Approximate values from a learned model (not simulated directly).

ML-hybrid DFT (HSE06) run on (10-12)-oriented Ac2AgF8Rb surface (No. 186), from the bulk band edges finished: ionisation energy = 7.1 eV
ML-hybrid DFT (HSE06) run on (10-1)-oriented BrI3OPb3 surface (No. 11), from the bulk band edges finished: ionisation energy = 6.6 eV
ML-DFT (r2SCAN) run on (001)-oriented Ba4F4Mg2MnO6 surface (No. 64), from the bulk band edges finished: ionisation energy = 5.1 eV
ML-hybrid DFT (HSE06) run on (100)-oriented Fe3LaO14P2 surface (No. 11), from the bulk band edges finished: ionisation energy = 8.3 eV
ML-hybrid DFT (HSE06) run on Sr6As3P (P21/c), (010) surface, from the bulk band edges finished: ionisation energy = 3.2 eV
ML-DFT (r2SCAN) run on (010)-oriented B4GdMo surface (No. 55), from the bulk band edges finished: ionisation energy = 4.2 eV
ML-hybrid DFT (HSE06) run on (100)-oriented NiO3Zn surface (No. 62), from the bulk band edges finished: ionisation energy = 7.7 eV
ML-hybrid DFT (HSE06) run on InAlP2 (R3m), (21-31) surface, from the bulk band edges finished: ionisation energy = 5.6 eV
ML-hybrid DFT (HSE06) run on (111)-oriented BaCsO4V surface (No. 62), from the bulk band edges finished: ionisation energy = 6.1 eV
ML-hybrid DFT (HSE06) run on (100)-oriented N2NiO8Sr2 surface (No. 14), from the bulk band edges finished: ionisation energy = 7.3 eV
ML-DFT (r2SCAN) run on (010)-oriented C8H16N2S4 surface (No. 14), from the bulk band edges finished: ionisation energy = 5.3 eV
ML-DFT (r2SCAN) run on (133)-oriented Ca2Na4O9Ta2 surface (No. 70), from the bulk band edges finished: ionisation energy = 5.5 eV
ML-DFT (r2SCAN) run on (11-20)-oriented In4P4SZn surface (No. 160), from the bulk band edges finished: ionisation energy = 5.3 eV
ML-DFT (r2SCAN) run on (111)-oriented Cd3F4HgO2 surface (No. 73), from the bulk band edges finished: ionisation energy = 6.6 eV
ML-hybrid DFT (HSE06) run on (001)-oriented C10H12IN3O6S surface (No. 11), from the bulk band edges finished: ionisation energy = 6.5 eV
ML-r²SCAN+rVV10 run on (10-14)-oriented ErRbTe2 surface (No. 166), from the bulk band edges (remark: 4f levels left out) finished: ionisation energy = 4.5 eV